Values estimated by a neural network for known or invented materials (not simulated directly).

formula; space group; case; theory; remark; result
Sr6YAl2; C2/m; -; ML-DFT-r2SCAN; -; C11 33 GPa
CsSc5Te8; C2/m; at 300 K; ML-r²SCAN+rVV10; -; κ_L 1.27 W/mK
MnIn2O4; #141; -; ML-r²SCAN+U; -; minimum phonon thermal conductivity 1.14 W/mK
CaBeF4; #141; -; ML-DFT-r2SCAN; -; electron polaron effective mass 1.58 m₀
La4V6O19; #197; -; ML-r²SCAN+U; -; C12 85 GPa
SrAgSn4; #76; -; ML-DFT-r2SCAN; -; minimum unscreened plasma frequency 2.88 eV
La4Y3ZrCd3Sn6; #123; -; ML-DFT-r2SCAN; -; lowest unscreened intraband plasma energy over electric-field directions 1.64 eV
CaMnGe; #189; -; ML-revTPSS; -; calculated density 4.57 g/cm3
Re(0001)/MoB2(01−12) (rhombohedral MoB2 structure); -; -; ML-r²SCAN+rVV10; this method failed a lab check; work of adhesion (capped at twice the metal surface energy) 4.43 J m⁻²
Fe3Pt2Sn4; R32; -; ML-DFT-r2SCAN; -; universal elastic anisotropy index 0.34
YFeN4; #55; -; ML-DFT-r2SCAN; -; highest spin moment in any atom-centred sphere 1.70 Bohr magnetons
LaBiTe; #139; -; ML-r²SCAN+rVV10; -; imaginary part of the interband dielectric function at 3 eV 12.4
Ca2YAu3; #65; -; ML-DFT-r2SCAN; -; Poisson's ratio 0.325
PuV12Ni2Bi4Sb; P4/mmm; -; ML-r²SCAN+rVV10; -; spin polarization of the current -10 %
RhPdGe2; #26; -; ML-DFT-r2SCAN; -; reflectance at 650 nm 51.7 %
Ba2MgHg4Mo2S13; #15; -; ML-r²SCAN shifted to the HSE06 gap; -; α at 589 nm (direct transitions only) 0.0 per μm
CoThS3; #166; -; ML-DFT-r2SCAN; -; Debye temperature θ_D 279 K
Mo2CuSb3; #99; -; ML-DFT-r2SCAN; -; atomisation energy per atom 3.79 eV atom⁻¹
Hf3Ta2Al2Si; #63; -; ML-DFT-r2SCAN; -; cell volume per atom 18.2 Å3/atom
AcCa2ScIn4; R-3m; -; ML-DFT-r2SCAN; -; absorptive part ε_2 of the interband dielectric function averaged from 800 to 2500 nm 29.5
CaRhPtSi2; I-4m2; -; ML-DFT-r2SCAN; -; cohesive energy with SOC 5.36 eV atom⁻¹
DyAgTeSe; P21; -; ML-r²SCAN+rVV10 and r²SCAN; -; electron polaron effective mass 0.62 m₀
CaLaSbTe; #160; -; ML-r²SCAN+rVV10 shifted to the HSE06 gap; -; predicted energy difference ΔE (absorption onset minus band gap) 0.700 eV
MgCo2IrP; #164; -; ML-DFT-r2SCAN; -; mean sound velocity v_m 3.31 km/s
DyTlPb; P-62m; -; ML-DFT-r2SCAN; -; ρ × λ (best axis) 28.0 ×10⁻¹⁶ Ω m²
CeMgAs2; #121; -; ML-DFT-r2SCAN; -; ρ × λ (best axis) 107 ×10⁻¹⁶ Ω m²
K5Na10N3O15; #12; -; ML-r²SCAN shifted to the HSE06 gap; -; α at 589 nm (direct transitions only) 0.0 per μm
Cr2O4(P2O7); #62; -; ML-DFT-r2SCAN; -; predicted minimum direct band gap 2.23 eV
Li4Sb3Te; #65; -; ML-r²SCAN+rVV10; -; C44 16.1 GPa
CeFeN2; #38; -; ML-DFT-r2SCAN; -; magnetic polarization J 0.005 T
Hf12UTa6Ir2O6; Pnma; -; ML-r²SCAN+rVV10; -; longitudinal sound velocity v_L 4.64 km/s
Ir3Zn; P-31m; -; ML-DFT-r2SCAN; -; figure of merit ρ_0λ 7.3 ×10⁻¹⁶ Ω m²